A machine-learned model estimated all of the following values to approximate the stated functional; they are not calculations or measurements. Some random noise has been added.

If estimated HSE06 is used for Nb_Sn-Zn_Sn in α-tin(II) oxide (P4/nmm, No. 129), the resulting binding energy (positive if they attract) (between neutral defects) is 0.6 eV.
For reference, the estimated HSE06 association energy (positive if bound) for neutral pair from neutral constituents for the (Ag_Si + Cl_i) complex in diamond cubic Si is 1.23 eV.
The estimated r2SCAN segregation energy (negative when the best interface site is more stable than a site inside the semiconductor) for one Ag atom in an interstitial position at the plane of contact between Cd (hcp) and Ge(100) (remark: an idealized interface) is about -2.3 eV.
Method: estimated HSE06; property: association energy for neutral pair from neutral constituents (positive means attraction); structure: the Ag-Pt pair (Ag(i)–Pt(i)) in zinc-blende Si0.5Ge0.5 (chemically ordered alloy); value: about 1.14 eV.
Estimated r2SCAN predicts the bulk-to-interface segregation energy for Cu at an interstitial site at an interface site in the Au2Ga/Si(100) stack (remark: an idealized interface) to be -1.19 eV.
